Machine-learning estimates (not simulated directly)

Crystal, Symmetry, Method, Mean linear thermal expansion at 300 K by r2SCAN [10⁻⁶/K]
Pb2SH, "R-3m, No. 166", "ML-r²SCAN, quasi-harmonic to first order", 25.7
Sr3Ti2O7, R-3, "ML-r²SCAN, quasi-harmonic to first order", 11.7